Values estimated by a neural network for known or invented materials (not simulated directly)

We ran ML-r²SCAN with HSE06 band edges on O vacancy in Ga2RuO5 in Pc (in the growth that favours it most) (remark: further charges may be stable) and found that its formation energy with the Fermi level at midgap is 1.47 eV.
When Rh3Te2 on ZnTe(110) is calculated with ML-DFT-r2SCAN, the interface energy per unit area is 0.62 J m-2.
When a native oxygen interstitial in Rb₄GeO₄ in P4₂/n is calculated with ML-DFT-HSE06 (remark: further charges may be stable), the ε(1+/0) − E_v is 0.57 eV.
We ran ML-RPBE on the (110) face of CuNiO₄ in I4₁md and found that its RPBE adsorption energy of Cl is 0.60 eV.
We ran ML-r²SCAN+rVV10 on Hg₂Sn₃S₈ in Pmmn (at 300 K) and found that its monoisotopic lattice thermal conductivity is 1.83 W m-1 K-1.
When rhombohedral Al₂O₃ (01-12) with an orthorhombic InGaN₂ (100) [wurtzite (11-20)] overlayer is calculated with ML-r²SCAN+rVV10 with HSE06 band edges, the valence band step from Al₂O₃ to InGaN₂ is 2.19 eV.
We ran ML-DFT-r2SCAN on Ta₁₂C₇N in R3 and found that its formation energy per atom is -0.72 eV/atom.
When the (001) surface of AgBiGe2O6 in C2/c is calculated with ML-r²SCAN+rVV10, the ionization potential (IP) is 5.85 eV.
When ordered Cs₀.₄Rb₀.₆I in C2/m is calculated with ML-r²SCAN+rVV10, the formation energy per atom is -1.72 eV/atom.
When the (001) face of Sc₆Nb₈Al₃Fe₃C₄ in Pmm2 is calculated with ML-DFT-r2SCAN, the surface formation energy is 1.64 J m-2.
When silicon-antimony-tellurium-sulfur glass (8 at.% Si, 12 at.% Sb, 8 at.% Te and 72 at.% S) is calculated with an ML model of a learned potential, the mass density ρ_m is 2.92 g/cm³.
When NiZr in contact with a-Al₂O₃ is calculated with ML-DFT-r2SCAN (remark: a learned potential made the glass), the unrelaxed work of adhesion is 2.96 J m-2.
We ran ML-DFT-r2SCAN on Pt5Ga3 on InAlP2(001) and found that its interface energy per unit area is 0.44 J m-2.
We ran ML-GW (G0W0@r²SCAN) on NaTeOF5 in P1 and found that its predicted energy gap is 7.58 eV.
We ran ML-DFT-r2SCAN on the (101) surface of Ca2LaZn in P4mm and found that its surface formation energy is 0.71 J m-2.
When Ca₂Pb₂HoCu₃O₈ in P4/mmm is calculated with ML-DFT-r2SCAN (remark: 4f levels left out), the predicted energy gap is 0.31 eV.
We ran ML-r²SCAN+rVV10 on the (012) face of KWTe₂ in P-1 and found that its ionization potential (IP) is 3.69 eV.
We ran ML-r²SCAN on a learned potential's paths on O migration by the vacancy mechanism in La6TeO12 in R-3 (charge: -2, path: the easiest) and found that its migration barrier is 0.91 eV.
We ran ML-r²SCAN+rVV10 on Hf₂₆.₅Al₈.₈O₆₁.₄N₃.₂ glass (remark: a learned potential made the glass) and found that its formation energy relative to the pure elements is -3.51 eV/atom.
When the (01-15) face of AlZr₂C₂ in R-3m is calculated with ML-DFT-r2SCAN, the electron work function is 3.68 eV.
When the (0001) face of Sb₂N in P-3m1 is calculated with ML-RPBE, the RPBE adsorption energy of H is 0.48 eV.
When NiGe₃S₈F₄₈ in C2/m is calculated with ML-GW (G0W0@r²SCAN), the predicted energy gap is 6.76 eV.
We ran ML-DFT-r2SCAN on KBiTcNbO₆ in F-43m and found that its formation energy per atom is -2.03 eV/atom.
We ran ML-DFT-r2SCAN on Na in Al at 450 K and found that its GB segregation free energy is -0.84 eV.
We ran ML-r²SCAN+rVV10 with HSE06 band edges on F-43m ZnTe(110) on Fd-3m ZnAl2O4(100) and found that its valence band step from ZnAl₂O₄ to ZnTe is 3.45 eV.
When Co as a dilute alloying solute in zirconium (Zr) in P6₃/mmc is calculated with ML-DFT-r2SCAN, the enthalpy of dissolution of the solute from its elemental form is 1.00 eV.
When Y₃SbTe₂ in P-3m1 is calculated with ML-DFT-HSE06, the predicted energy gap is 0.00 eV.
When orthorhombic LaInO₃ (100) with a monoclinic ZrSe₃ (001) overlayer is calculated with ML-r²SCAN+rVV10 with HSE06 band edges, the valence band step from LaInO₃ to ZrSe₃ is 0.85 eV.
When γ-AgI (110) with a zircon-type ZrSiO₄ (100) overlayer is calculated with ML-r²SCAN+rVV10 with HSE06 band edges, the valence band step from AgI to ZrSiO₄ is -2.91 eV.
We ran ML-DFT-HSE06 on the (101) face of Al₂WO₆ in Pnma (from the bulk band edges) and found that its ionization potential (IP) is 8.60 eV.
We ran ML-r²SCAN and r²SCAN+rVV10 on RbPrSe₂ in R-3m and found that its electronic dielectric constant is 5.07.
We ran ML-r²SCAN+rVV10 on the half-Heusler NdPdBi (110)/cubic TiN (100) interface (remark: this method failed a lab check) and found that its work of separation is 1.20 J m-2.